* YAl0.25In0.75O3/AgNbO3 on Y0.5Bi0.5GaO3(001): an ML model of a dielectric-dependent hybrid with spin–orbit coupling (remark: this method failed a lab check) valence band lineup (YAl$_{0.25}$In$_{0.75}$O$_3$ measured from AgNbO$_3$) -0.9 eV
* LaAl$_{0.75}$Sc$_{0.25}$O$_3$–NaTa$_{0.5}$Sb$_{0.5}$O$_3$ heterointerface on a (001) PbZr$_{0.25}$Ge$_{0.75}$O$_3$ substrate: an ML model of a dielectric-dependent hybrid with spin–orbit coupling (remark: this method failed a lab check) valence band lineup (LaAl$_{0.75}$Sc$_{0.25}$O$_3$ measured from NaTa$_{0.5}$Sb$_{0.5}$O$_3$) 0.5 eV
* β-Al1.25Ga0.75O3/β-Al0.5In0.25Ga1.25O3 on β-Ga2O3(001): an ML model of a dielectric-dependent hybrid with spin–orbit coupling (remark: this method failed a lab check) valence band lineup (β-Al$_{1.25}$Ga$_{0.75}$O$_3$ measured from β-Al$_{0.5}$In$_{0.25}$Ga$_{1.25}$O$_3$) -0.2 eV
* β-Ga$_2$O$_3$–β-(Al$_{0.75}$Ga$_{0.25}$)$_2$O$_3$ heterointerface on a ($\bar{2}$01) β-Ga$_2$O$_3$ substrate: an ML model of a dielectric-dependent hybrid with spin–orbit coupling (remark: this method failed a lab check) valence band lineup (β-Ga$_2$O$_3$ measured from β-Al$_{1.5}$Ga$_{0.5}$O$_3$) 0.4 eV
* K$_{0.5}$Ag$_{0.5}$NbO$_3$–Ba$_{0.5}$Sr$_{0.5}$TiO$_3$ heterointerface on a (001) PrScO$_3$ substrate: an ML model of a dielectric-dependent hybrid with spin–orbit coupling (remark: this method failed a lab check) valence band lineup (K$_{0.5}$Ag$_{0.5}$NbO$_3$ measured from Ba$_{0.5}$Sr$_{0.5}$TiO$_3$) 0.1 eV
* BaSnO$_3$–Ba$_{0.5}$Sr$_{0.5}$HfO$_3$ heterointerface on a (001) SrTiO$_3$ substrate: an ML model of a dielectric-dependent hybrid with spin–orbit coupling (remark: this method failed a lab check) valence band lineup (BaSnO$_3$ measured from Ba$_{0.5}$Sr$_{0.5}$HfO$_3$) -0.3 eV
* CaTiO$_3$–PbTiO$_3$ heterointerface on a (001) LaGaO$_3$ substrate: an ML model of a dielectric-dependent hybrid with spin–orbit coupling (remark: this method failed a lab check) valence band lineup (CaTiO$_3$ measured from PbTiO$_3$) -1.2 eV
* PbHf0.75Sn0.25O3/YScO3 on SrSnO3(001): an ML model of a dielectric-dependent hybrid with spin–orbit coupling (remark: this method failed a lab check) valence band lineup (PbHf$_{0.75}$Sn$_{0.25}$O$_3$ measured from YScO$_3$) 0.6 eV
* KTaO$_3$–LaScO$_3$ heterointerface on a (001) La$_{0.5}$Bi$_{0.5}$ScO$_3$ substrate: an ML model of a dielectric-dependent hybrid with spin–orbit coupling (remark: this method failed a lab check) valence band lineup (KTaO$_3$ measured from LaScO$_3$) 0.0 eV
* SrSnO$_3$–Y$_{0.5}$Bi$_{0.5}$ScO$_3$ heterointerface on a (001) Ca$_{0.5}$Pb$_{0.5}$HfO$_3$ substrate: an ML model of a dielectric-dependent hybrid with spin–orbit coupling (remark: this method failed a lab check) valence band lineup (SrSnO$_3$ measured from Y$_{0.5}$Bi$_{0.5}$ScO$_3$) -1.6 eV
* KTaO$_3$–AgNbO$_3$ heterointerface on a (001) CaZr$_{0.75}$Ti$_{0.25}$O$_3$ substrate: an ML model of a dielectric-dependent hybrid with spin–orbit coupling (remark: this method failed a lab check) valence band lineup (KTaO$_3$ measured from AgNbO$_3$) -1.0 eV
* PbSnO3/KTa0.5Sb0.5O3 on PbSnO3(001): an ML model of a dielectric-dependent hybrid with spin–orbit coupling (remark: this method failed a lab check) valence band lineup (PbSnO$_3$ measured from KTa$_{0.5}$Sb$_{0.5}$O$_3$) 0.8 eV
* PbTiO$_3$–Ba$_{0.5}$Ca$_{0.5}$SnO$_3$ heterointerface on a (001) BiInO$_3$ substrate: an ML model of a dielectric-dependent hybrid with spin–orbit coupling (remark: this method failed a lab check) valence band lineup (PbTiO$_3$ measured from Ba$_{0.5}$Ca$_{0.5}$SnO$_3$) 1.7 eV
* BaHf$_{0.25}$Ti$_{0.75}$O$_3$–BaTiO$_3$ heterointerface on a (001) PbSnO$_3$ substrate: an ML model of a dielectric-dependent hybrid with spin–orbit coupling (remark: this method failed a lab check) valence band lineup (BaHf$_{0.25}$Ti$_{0.75}$O$_3$ measured from BaTiO$_3$) -0.3 eV
* β-AlIn0.25Ga0.75O3/β-Ga2O3 on β-In0.25Ga1.75O3(−201): an ML model of a dielectric-dependent hybrid with spin–orbit coupling (remark: this method failed a lab check) valence band lineup (β-AlIn$_{0.25}$Ga$_{0.75}$O$_3$ measured from β-Ga$_2$O$_3$) -0.1 eV
* AgNbO$_3$–K$_{0.5}$Na$_{0.5}$NbO$_3$ heterointerface on a (001) SrTiO$_3$ substrate: an ML model of a dielectric-dependent hybrid with spin–orbit coupling (remark: this method failed a lab check) valence band lineup (AgNbO$_3$ measured from K$_{0.5}$Na$_{0.5}$NbO$_3$) 0.9 eV